Task: estimate the ML-DFT (r2SCAN) result for the (0001) facet of Li$_{3}$BiSe$_{3}$ (R3m).
Answer: surface energy 0.3 J m⁻²

Task: estimate the ML-r2SCAN+rVV10 result for the (110) facet of Sc$_{3}$Ru$_{4}$In (Im$\bar{3}$m).
Answer: surface energy 2.1 J m⁻²

Task: estimate the ML-DFT (r2SCAN) result for the (11-22) surface of Sc3Mo2Si3 (P63/mcm).
Answer: surface energy 2.0 J m⁻²

Task: estimate the ML-DFT (r2SCAN) result for the (311) facet of PtInSi (Cmce).
Answer: surface energy 1.0 J m⁻²

Q: What does ML-r2SCAN+rVV10 give for the (010) surface of Ba3SnO (Imma)?
A: The surface energy is 0.7 J m⁻².

Task: estimate the ML-DFT (r2SCAN) result for the (041) facet of Pd$_{5}$Ge$_{2}$Al (Pbam).
Answer: surface energy 1.1 J m⁻²

Q: What does ML-DFT (r2SCAN) give for the (100) facet of VCo$_{3}$In$_{2}$ (P4/mmm)?
A: The surface energy is 1.8 J m⁻².

Q: What does ML-DFT (r2SCAN) give for the (10$\bar{1}$4) facet of Hf$_{3}$B$_{2}$N$_{2}$ (P6$_{3}$/mmc)?
A: The surface energy is 2.6 J m⁻².